- Mg4TeS3 (space group Pmn21): ML-r2SCAN+rVV10 shear modulus 18 GPa
- Cmme Pb2OClF(001) on P21/c Sr2B2O5(001): ML-r2SCAN+rVV10 with HSE06 band edges valence offset (film less substrate) 0.3 eV
- Au(111) on CaO(110) (rock salt structure): ML-r2SCAN+rVV10 with HSE06 band edges electron barrier 2.9 eV
- a-Ge–Sb–Te–S (25 at.% Ge, 18 at.% Sb, 24 at.% Te and 33 at.% S): ML-DFT (r2SCAN) (remark: a learned potential made the glass) static dielectric constant 22
- neodymium chromium manganese boride (NdCrMnB6) (space group Imm2), (100) slab: ML-RPBE adsorption energy of H by RPBE -1.0 eV
- β-AlIn0.5Ga0.5O3/β-Al0.75In0.5Ga0.75O3 on β-Ga2O3(001): an ML model of a dielectric-dependent hybrid+SOC (remark: this method failed a lab check) electron barrier from the first layer into the second -0.1 eV
- amorphous Ga0.9Be0.1O1.45 on monolayer MoS2: ML-r2SCAN with hybrid band edges (remark: a learned potential made the glass; this method failed a lab check) electron barrier 0.4 eV
- thallium barium oxide (TlBaO3) (space group I4/mcm): ML-r2SCAN, quasi-harmonic to first order mean linear thermal expansion at 300 K by r2SCAN 19 10⁻⁶/K
- a-B-Si-O-N (cation ratio B:Si = 53:47, N/(N+O) = 0.55): ML-DFT (r2SCAN) (remark: a learned potential made the glass) static dielectric constant 5.2
- BaCO3 (barium carbonate) (space group Pbcm), (010) slab: ML-r2SCAN+rVV10 ionization energy 5.4 eV
- CaCu3Al2 intermetallic (space group I41/acd): ML-DFT (r2SCAN) estimated band gap 0.0 eV
- SrHBr (001) (P4/nmm) on top of La2Hf2O7 (110) (Fd-3m): ML-r2SCAN+rVV10 with HSE06 band edges valence offset (film less substrate) 0.0 eV
- Sb4Te3As4S9 (space group Cmcm), Te migration by the interstitial mechanism, charge: 3, path: the easiest: ML-HSE06 on a learned potential's paths migration barrier 0.5 eV
- BaY2O4 (barium yttrium oxide) (space group Fd-3m), (111) slab, from the bulk band edges: ML-DFT (r2SCAN) ionization energy 2.3 eV
- amorphous Ga89Zn11 oxide: ML-r2SCAN+rVV10 (remark: a learned potential made the glass) density 5.2 g/cm³
- barium niobium oxide (Ba2Nb2O7) (space group P-1): ML-DFT (r2SCAN) shear modulus 19 GPa